Estimated by a model fitted to DFT

Formula; Method; Remark; Separation work [J/m^2]
cubic Sc₃InN (100)/cubic ZrC (100) stack; estimated r2SCAN+rVV10; -; 2.26
cubic BaF₂ (111)/cubic HfO₂ (111) stack; estimated r2SCAN+rVV10; -; 0.65
tetragonal CuAu (110)/tetragonal Nb₄N₅ (100) stack; estimated r2SCAN+rVV10; -; 2.26
hexagonal MnBi (101̄0)/tetragonal AgGaSe₂ (101) stack; estimated r2SCAN+rVV10; this method failed a lab check: work of separation; 0.66